Machine-learning estimates, not calculations

Formula	Method	Remark	Work of separation [J/m²]
cubic GaP(111)B covered by cubic Fe(111)	surrogate r²SCAN+rVV10	this method failed a lab check: work of separation	3.59
rutile-type SiO2(100) covered by CuAu(101)	surrogate r²SCAN+rVV10	this method failed a lab check: a work of adhesion's change between two substrates	0.44
FeB-type ZrGe(110) covered by tetragonal Zr3Te(110)	surrogate r²SCAN+rVV10	-	3.49
tetragonal Fe2B(211) covered by rhombohedral PdCoO2(0001)	surrogate r²SCAN+rVV10	-	4.94
SnSe(010) [Cmcm] covered by rhombohedral CuGaO2(01-12)	surrogate r²SCAN+rVV10	-	0.64
polar orthorhombic hafnia-type HfO2(110) covered by Sc(0001)	surrogate r²SCAN+rVV10	this method failed a lab check: a work of adhesion's change between two substrates	2.32
WC-type MoP(10-11) covered by hexagonal Ru(10-11)	surrogate r²SCAN+rVV10	-	4.88
tetragonal Sr4As2O(001) covered by monoclinic Ga2O3(100)	surrogate r²SCAN+rVV10	-	0.72
Fd-3m LaMg2(111) on P63/mmc LaSeF(10-12)	surrogate r²SCAN+rVV10	this method failed a lab check: work of separation	1.37
hexagonal Pd2Ge(11-21) covered by monoclinic Hf2Te(001)	surrogate r²SCAN+rVV10	-	1.84
orthorhombic SrBi2Ta2O9(100) covered by rhombohedral NaErS2(10-14)	surrogate r²SCAN+rVV10	-	1.1
orthorhombic ZrGeTe4(010) covered by cubic HfRu(110)	surrogate r²SCAN+rVV10	this method failed a lab check: work of separation	1.83
ilmenite-type CaSnO3(01-12) covered by hexagonal TaB2(0001)	surrogate r²SCAN+rVV10	this method failed a lab check: work of separation	2.65
Fd-3m LaPt2(111) on C2/c Pd5B2(100)	surrogate r²SCAN+rVV10	-	3.52
cubic MgAu(110) covered by C40 TaGe2(10-10)	surrogate r²SCAN+rVV10	-	1.98
L12 Ni3Si(100) covered by fcc Au(111)	surrogate r²SCAN+rVV10	-	3.5
half-Heusler HoNiSb(110) covered by cubic C(110)	surrogate r²SCAN+rVV10	-	3.06
β-Mn-type Mo3Al2C(100) covered by cubic CoAl(100)	surrogate r²SCAN+rVV10	-	5.57
tetragonal BaTe2(112) covered by tetragonal AlInP2(100) [zincblende (110)]	surrogate r²SCAN+rVV10	-	0.74
Pm-3m HoRh(111) on Pbcn CaB2O4(001)	surrogate r²SCAN+rVV10	this method failed a lab check: work of separation	1.03
hexagonal MgTe(10-10) covered by MoSi2-type TaNi2(001)	surrogate r²SCAN+rVV10	this method failed a lab check: work of separation	1.6
cubic Fe(100) covered by tetragonal Hf2Si(001)	surrogate r²SCAN+rVV10	-	5.07
tetragonal Cu2HgGeS4(001) covered by tetragonal Ba2SnO4(001)	surrogate r²SCAN+rVV10	-	0.57
delafossite PtCoO2(11-20) covered by orthorhombic TiGe2(111)	surrogate r²SCAN+rVV10	-	2.55
Pm-3n V3Sn(100) on C2/c LiTa3O8(010)	surrogate r²SCAN+rVV10	this method failed a lab check: work of separation	2.14
scheelite-type ZrGeO4(001) covered by tetragonal Sr4As2O(001)	surrogate r²SCAN+rVV10	-	0.99
I4/mmm KrF2(112) on Pnma LaInO3(001)	surrogate r²SCAN+rVV10	-	2.14
Fm-3m Pd(100) on Fd-3m Co3O4(110)	surrogate r²SCAN+rVV10	this method failed a lab check: work of separation	2.11
tetragonal AlInAs2(001) [zincblende (100)] covered by tetragonal AlInP2(001) [zincblende (100)]	surrogate r²SCAN+rVV10	-	1.23
F-43m ScNiSb(110) on R-3 Ba2BiSbO6(11-20)	surrogate r²SCAN+rVV10	-	2.04
fluorite-type NiSi2(111) covered by hexagonal Zr(0001)	surrogate r²SCAN+rVV10	-	3.66
Im-3m Fe(110) on Pm-3m BaSnO3(100)	surrogate r²SCAN+rVV10	this method failed a lab check: work of separation	1.91